Estimates, from a fitted model

# ML-estimated heat conductivity [W m⁻¹ K⁻¹]
Zn2SiSe4, 2.28
ZrDy$_{0.98}$Ho$_{0.02}$Sb, 9.8
AgHg2InTe4, 1.01
TlSi$_{2}$H$_{8}$O$_{8}$, 1.07
SmGeTe$_{3}$, 0.77
ZrS$_{0.8}$Te$_{1.2}$, 3.12
GeTeP, 3.05
Ga$_{12}$Ir, 24.4
CsFeO$_{2}$, 3.13
ordered Mg$_{2}$Si$_{0.25}$Sn$_{0.75}$, 3.84
Nb$_{2}$PdS$_{6}$, 13.0
Cu3Tl2S2, 0.61
Cd0.56Ba0.44F2, 1.57
Cd$_{3}$Ta$_{2}$Se$_{8}$, 0.81
NdSbSe$_{2}$O, 1.47
BaHf(AsO$_{4}$)$_{2}$, 3.06